Within ML-r²SCAN, the scandium chromium oxide Sc$_{6}$CrO$_{12}$ [R-3] (remark: without LO-TO splitting) is found to have a highest optical phonon frequency at Γ of 750 cm⁻¹.

ZnSb$_{3}$OF$_{15}$ [Cmce] was studied in ML-r²SCAN+rVV10 (remark: without LO-TO splitting), where its highest optical phonon frequency at Γ equals 820 cm⁻¹.

Within ML-r²SCAN+U, Pb2MgMoO6 [Pnma] (remark: without LO-TO splitting) is found to have a highest optical phonon frequency at Γ of 855 cm⁻¹.

the lanthanum iron silicide LaFe$_{4}$Si$_{12}$ [Im-3] was studied in ML-r²SCAN (remark: without LO-TO splitting), where its highest optical phonon frequency at Γ equals 417 cm⁻¹.

Ga$_{2}$WO$_{4}$(SeO$_{3}$)$_{2}$ [R-3c] was studied in ML-r²SCAN (remark: without LO-TO splitting), where its highest optical phonon frequency at Γ equals 985 cm⁻¹.

Within ML-r²SCAN+U, Sr2(SO4)3 [R-3] (remark: without LO-TO splitting) is found to have a highest optical phonon frequency at Γ of 1259 cm⁻¹.

Within ML-B3LYP, Ga$_{3}$BN$_{4}$ [Cm] (remark: without LO-TO splitting) is found to have a highest optical phonon frequency at Γ of 836 cm⁻¹.

Within ML-HSE06+D3, HgCdTe2 [R3m] (remark: without LO-TO splitting) is found to have a highest optical phonon frequency at Γ of 149 cm⁻¹.